These calculated values have been blurred a little, so none is exact

formula & case & theory & pair binding energy for a Fermi level at the valence band's top [eV] \\
\hline
alpha-quartz SiO2 & As on the Si sublattice adjacent to substitutional Sn on the Si site & approximate HSE06 & 0.28 \\